Calculated results with some random noise added

tetragonal SnO2 (P42/mnm, tetragonal), Sb hopping between interstitial positions, rutile, net charge +5 / approximate hybrid DFT (HSE06) (remark: In r2SCAN a form with the displaced host atom further from the guest, or the host further rearranged, lies up to 0.4 eV below the lowest compact form) / migration barrier (along [0 0 1]) 1.51 eV
GaN, vacancy-mediated Al diffusion on the Ga sublattice, triply negative / approximate DFT (r2SCAN) / migration barrier (within the (0 0 1) plane) 2.34 eV
trigonal GeO2 (P3121, trigonal), As hopping between interstitial positions, α-quartz, singly negative / approximate DFT (r2SCAN) / migration barrier (at least along [0 0 1]) 1.64 eV
hexagonal WSe2 (P63/mmc, hexagonal), Ta hopping between interstitial positions, bulk 2H, net charge 0, unpaired electrons: 5 / approximate DFT (r2SCAN) (remark: If the spin changes on the way, to 1 unpaired electrons, the barrier in r2SCAN could be as low as 1.43 eV; If the spin changes on the way, to 3 unpaired electrons, the barrier in r2SCAN in the smaller cell could be as low as 1.36 eV) / migration barrier (within the (0 0 1) plane) 1.44 eV
trigonal La2O3 (P-3m1, trigonal), vacancy-mediated Hf diffusion on the La sublattice, hexagonal, doubly negative / approximate DFT (r2SCAN) / migration barrier (within the (0 0 1) plane) 1.84 eV
monoclinic ordered Hf0.5Zr0.5O2 (Pc, monoclinic), In hopping between interstitial positions, ordered ferroelectric, triply positive / approximate hybrid DFT (HSE06) (remark: r2SCAN's barrier changed by +0.40 eV from the smaller supercell to the larger, so it may not be converged in the cell's size) / migration barrier (along [1 0 0]) 2.56 eV
ZnO (P63mc), Li migration by the vacancy mechanism, wurtzite, on Zn's site, paired with a vacancy of Zn, charge -3 / approximate hybrid DFT (HSE06) (remark: The guest and the vacancy have formal charges of one sign, so they may repel, and be kept together only by the definition) / migration barrier (within the (0 0 1) plane) 0.5 eV
orthorhombic Si2N2O (Cmc21, orthorhombic), Cu hopping between interstitial positions, orthorhombic, singly positive / approximate DFT (r2SCAN) / migration barrier (along [0 0 1]) 0.4 eV
YF3 (Pnma), Hf migration by the interstitial mechanism, orthorhombic, charge +4 / approximate DFT (r2SCAN) (remark: The lowest form's or the saddle's largest moves, in the smaller cell and then in HSE06, add up to over 0.8 Å, so HSE06's value is less sure) / migration barrier (along [0 1 0]) 1.41 eV
rhombohedral LiTaO3 (R3c, rhombohedral), Sb hopping between interstitial positions, rhombohedral, net charge +5 / approximate hybrid DFT (HSE06) / migration barrier (within the (0 0 1) plane) 3.73 eV
In2O3 (Ia-3), Ar migration by the interstitial mechanism, bixbyite, charge 0 / approximate DFT (r2SCAN) / migration barrier (in all three dimensions) 2.1 eV
cubic BN (F-43m, cubic), Mn hopping between interstitial positions, zinc-blende, net charge 0, unpaired electrons: 1 / approximate hybrid DFT (HSE06) (remark: If the spin changes on the way, to 3 unpaired electrons, the barrier in r2SCAN could be as low as 1.60 eV; If the spin changes on the way, to 3 unpaired electrons, the barrier in HSE06 could be as low as 1.38 eV) / migration barrier (in all three dimensions) 1.96 eV
Cu, vacancy-mediated In diffusion on the Cu sublattice / approximate DFT (r2SCAN) / migration barrier (in all three dimensions) 0.8 eV
InP, Ar hopping between interstitial positions, net charge 0 / approximate DFT (r2SCAN) / migration barrier (in all three dimensions) 0.78 eV
Si3N4 (P63/m), Li migration by the interstitial mechanism, β-phase, charge +1 / approximate DFT (r2SCAN) / migration barrier (along [0 0 1]) 0.25 eV
monoclinic Al2O3 (C2/m, monoclinic), Fe hopping between interstitial positions, θ-phase, triply positive, unpaired electrons: 5 / approximate DFT (r2SCAN) / migration barrier (along [0 1 0]) 0.69 eV
trigonal SiO2 (P3221, trigonal), Zn hopping between interstitial positions, α-quartz, doubly positive / approximate DFT (r2SCAN) / migration barrier (along [0 0 1]) 0.3 eV
cubic Y3Al5O12 (Ia-3d, cubic), Na hopping between interstitial positions, garnet, singly positive / approximate DFT (r2SCAN) / migration barrier (along [1 -1 1]) 0.27 eV
monoclinic ZrO2 (P21/c, monoclinic), vacancy-mediated Al diffusion on the Zr sublattice, monoclinic, net charge -5 / approximate DFT (r2SCAN) (remark: The guest and the vacancy have formal charges of one sign, so they may repel, and be kept together only by the definition) / migration barrier (along [0 0 1]) 2.23 eV
YOF (R-3m), Ru migration by the interstitial mechanism, rhombohedral, charge +1, unpaired electrons: 1 / approximate hybrid DFT (HSE06) (remark: The lowest form's or the saddle's largest moves, in the smaller cell and then in HSE06, add up to over 0.8 Å, so HSE06's value is less sure) / migration barrier (within the (0 0 1) plane) 2.99 eV
Cu2O (Pn-3m), Mg migration by the interstitial mechanism, cuprite, charge +2 / approximate DFT (r2SCAN) (remark: The lowest form's or the saddle's largest moves, in the smaller cell and then in HSE06, add up to over 0.8 Å, so HSE06's value is less sure) / migration barrier (in all three dimensions) 0.48 eV